{"compound": "cubic CoSi₂(111) on a cubic CuI(110) substrate", "method": "ML-r2SCAN+rVV10 with HSE06 band edges", "remark": "this method failed a lab check", "electron barrier [eV]": 1.81}
{"compound": "cubic ScRh₃(110) on an orthorhombic Sc₂S₃(001) substrate", "method": "ML-r2SCAN+rVV10 with HSE06 band edges", "remark": "this method failed a lab check", "electron barrier [eV]": 0.30}
{"compound": "cubic CoSi₂(110) on a cubic InSb(110) substrate", "method": "ML-r2SCAN+rVV10 with HSE06 band edges", "remark": "this method failed a lab check", "electron barrier [eV]": -0.25}
{"compound": "trigonal TiTe₂(0001) on a trigonal SrZn₂P₂(0001) substrate", "method": "ML-r2SCAN+rVV10 with HSE06 band edges", "remark": "this method failed a lab check", "electron barrier [eV]": 1.36}